Estimates, from a fitted model

# ML-estimated bulk modulus [GPa]; ML-estimated volume per atom [Å³]
MgAl2: 62 18.66
CsIrSeF9: 14 16.66
RuIrSe4: 150 18.12
Cs2Cd3Ga6GeSe15: 29 27.7
Na2Zr4NbO4: 130 14.72
Sc6TiO12: 180 11.41
CaMoS4: 43 23.3
Lu26Cd9Ru8: 79 23.6
ZrRu3: 230 15.22
Eu0.5Ce0.5Pt3B0.32: 170 17.63
P63/mmc ZrNbAlC: 160 15.45
Y3GaGe: 69 25.1
Al0.93B0.28Mg1.72: 58 19.06
F: 4.0 15.15
Tm2Se2S: 64 25.3
S3As7: 14 24.8
Sr2Ge7Se16: 29 26.8
P6/mmm As4H4NClO6: 26 13.13
Al2Si4O8.25Se2.75: 36 17.83
Pt0.05Co0.95: 190 11.37
AsFe3: 120 12.53
P-3m1 CsLiPdC2: 36 22.4